Estimates, from a fitted model

# ML-estimated compression modulus [GPa]; ML-estimated Debye θ [K]; ML-estimated hardness [GPa]; ML-estimated thermal conductivity [W/mK]; ML-estimated volume per atom [Å³]
Zn3SbN = 80 270 3.3 3.3 16.3
Pd3Si4 = 150 360 8 31 15.2
CoAs0.9N0.1 = 160 410 7.1 10 13.0
Ru3O = 260 370 6.4 19 12.4
Sm0.3Y0.7S = 90 300 3.9 26 21
In3Hf6H18N17 = 79 390 5.0 3.1 9.7
NbNaAs2 = 47 240 3.3 3.8 22
Tm5S7 = 80 270 3.4 3.1 23
La2Zr = 37 170 0.8 9 33
NaGeBiO4 = 50 310 3.9 1.6 14.6
Li8SbPb2 = 27 260 1.9 12 18.8
ZnSnP1.2As0.8 = 68 320 5.6 3.3 24
MgV2Se6 = 42 210 1.8 2.0 21
PI3O = 10 120 1.2 0.8 35
NaTmTe2O8 = 110 380 5.3 2.8 12.4
V4InLiO8 = 160 520 11 4.3 10.6